Machine-learning estimates, not calculations

formula, functional, remark, work of separation [J/m²]
YGe(001) (Cmcm) with a Pt2Si(100) (I4/mmm) overlayer, surrogate r2SCAN+rVV10, -, 2.61
LiI(100) (Fm-3m) with a Ta4N5(001) (I4/m) overlayer, surrogate r2SCAN+rVV10, this method failed a lab check: work of separation, 0.62